According to ML-r2SCAN+rVV10 with HSE06 band edges, a TbHg(100) (Pm3̄m) contact to HfS₂(0001) (P3̄m1) (remark: this method failed a lab check; 4f levels left out) has an electron barrier of 0.17 eV.
At the ML-PBEsol level, orthorhombic Zn₂Te in Pnma shows a resistivity at 300 K of 54 μΩ cm.
At the ML-r2SCAN+rVV10 level, orthorhombic Cs₃RbCd₆I₁₆ in Imm2 shows a bulk modulus of 13.0 GPa.
According to ML-r2SCAN, a cubic Ti₆AlBi(111) slab in Pm3̄ has a work function of 3.58 eV.
According to ML-r2SCAN+rVV10, amorphous Ge₁₇As₁₀Te₃₇S₃₆ (remark: a learned potential made the glass) has a formation energy of -0.07 eV/atom.
According to ML-r2SCAN, YOsIr in Amm2 has a plasma frequency of 3.06 eV.
According to ML-r2SCAN, Sc4IrRh2 in R-3m has a shear modulus of 46.8 GPa.
At the ML-r2SCAN+rVV10 level, Ac3LaTe4SeS3O24 in P4mm shows an estimated band gap of 3.28 eV.
According to ML-r2SCAN, tetragonal Ta₃Mn₃B₃Au₄ in P4₂/mmc has a bulk modulus of 174 GPa.
At the ML-r2SCAN level, the (11-20) surface of Al5Te6Se in R3m shows an ionization potential of 5.29 eV.
According to ML-r2SCAN, Mg in Ti at 650 K has a free energy of segregation to grain boundaries of -0.17 eV.
At the ML-r2SCAN with hybrid band edges, after melting in r2SCAN level, the Ge/amorphous Ga₀.₇Ti₀.₃O₁.₆₅ interface (remark: this method failed a lab check) shows an electron barrier of 1.30 eV.
At the ML-r2SCAN level, monoclinic InNb₄S₈ in C2/m shows a plasma frequency of 1.80 eV.
At the ML-r2SCAN+U and HSE06 level, tetragonal CaPO₃ in P4mm shows a static dielectric constant of 8.7.
According to ML-rev-vdW-DF2, Sc5SbO5 in C2/m has a formation energy of -2.92 eV/atom.
According to ML-r2SCAN, crystalline Ni3W on amorphous Al2O3 with 7 O/nm² between them (remark: a learned potential made the glass; this method failed a lab check) has an effective work function of 5.38 eV.
At the ML-r2SCAN and r2SCAN+rVV10 level, CsAgCu2S2 in C2/m shows an electronic permittivity of 4.70.
At the ML-r2SCAN+rVV10 with HSE06 band edges level, P42/mnm TaO2(100) on P63mc CdSe(11-20) (remark: this method failed a lab check) shows an electron barrier of -0.33 eV.
At the ML-r2SCAN+rVV10 level, Fe(110) on TiSi(210) (FeB structure) (remark: this method failed a lab check) shows a work of separation of 3.79 J/m².
According to ML-r2SCAN, orthorhombic CsGa₄As₂ in Cmmm has a bulk modulus of 33.7 GPa.
At the ML-r2SCAN+rVV10 with HSE06 band edges level, the PdTe₂–BiOI monolayer interface (remark: this method failed a lab check) shows an electron barrier of -0.06 eV.
At the ML-r2SCAN level, orthorhombic CaCu₅In₇ in Imm2 shows a shear modulus of 38.5 GPa.
According to ML-PBEsol, the (101) surface of Fe4CoB3 in I4/mcm has a work function of 4.79 eV.
According to ML-PBEsol, hexagonal LiTa₄Al₃Si₇ in P6₂22 has a resistivity at 300 K of 35.1 μΩ cm.
According to ML-r2SCAN with hybrid band edges, the Si/amorphous B₀.₆In₀.₄O₁.₅ interface (remark: a learned potential made the glass; this method failed a lab check) has an electron barrier of 0.22 eV.
At the ML-r2SCAN level, hexagonal MgRh₆GeP₃ in P6̄ shows an estimated band gap of 0.00 eV.
According to ML-HSE06, amorphous Sb16Ge13As6Se65 (remark: a learned potential made the glass) has an estimated gap without tail states of 2.18 eV.
According to ML-r2SCAN+rVV10 with HSE06 band edges, CuZn(110) on MgWO4(−111) (wolframite structure) has an electron barrier of 0.72 eV.
According to ML-r2SCAN+rVV10, monoclinic PrAg₇Bi₈O₁₂ in P2₁/c has a bulk modulus of 58 GPa.
According to ML-r2SCAN+rVV10, bilayer ScPS₄ (remark: this method failed a lab check) has a work of separation of 0.229 J/m².
At the ML-r2SCAN+rVV10 with HSE06 band edges level, a Ni(110) (Fm3̄m) contact to HgCdTe₂(112) (P4̄m2) [zincblende (110)] (remark: this method failed a lab check) shows an electron barrier of -0.36 eV.
According to ML-r2SCANh, tetragonal Ba₂PdC₄ in I4/mmm (remark: without LO-TO splitting) has a highest zone-center phonon of 1900 cm-1.